Estimated by a model fitted to DFT

formula & space group & system & method & remark & result \\
\hline
monoclinic HfO$_2$ & P2$_1$/c, No. 14 & complex of arsenic on the hafnium site and sodium on the hafnium site (As$_{\mathrm{Hf}}$–Na$_{\mathrm{Hf}}$) & surrogate HSE06 & shallow levels aren't counted & (4−/6−) defect level below the bottom of the conduction band 0.2 eV \\
3C-SiC & F$\bar{4}$3m, No. 216 & complex of nitrogen on the silicon site and oxygen on the carbon site (N$_{\mathrm{Si}}$–O$_{\mathrm{C}}$) & estimated HSE06 & shallow levels aren't counted & (3+/+) defect level above the top of the valence band 0.42 eV \\
alpha-quartz SiO$_2$ & P3$_2$21, No. 154 & complex of an oxygen-site vacancy and a hydrogen interstitial defect (V$_{\mathrm{O}}$–H$_{\mathrm{i}}$) & ML-HSE06 & - & binding energy of the complex ((V$_{\mathrm{O}}$-H$_{\mathrm{i}}$)$^{0}$ formed from V$_{\mathrm{O}}^{0}$ + H$_{\mathrm{i}}^{0}$, > 0 is attractive) 1.08 eV \\
GaN & P63mc & Te migration by the interstitial mechanism, wurtzite, charge +2 & ML-predicted r2SCAN & - & migration barrier 1.24 eV \\
theta-Al$_2$O$_3$ & - & complex of barium on the aluminum site and interstitial aluminum (Ba$_{\mathrm{Al}}$–Al$_{\mathrm{i}}$) & ML-HSE06 & - & binding energy of the complex ((Ba$_{\mathrm{Al}}$-Al$_{\mathrm{i}}$)$^{2+}$ formed from Ba$_{\mathrm{Al}}^{-}$ + Al$_{\mathrm{i}}^{3+}$, > 0 is attractive) 2.67 eV \\